crystal	method	remark	predicted gap without tail states [eV]
melt-quenched amorphous As$_{42}$Te$_{34}$Ge$_{24}$	ML-DFT-HSE06	a learned potential made the glass	1.41